Properties predicted by machine learning (not simulated directly).

crystal, method, free energy of segregation to grain boundaries [eV]
Cu host with Sn solute at T = 450 K, ML-DFT (r2SCAN), -0.63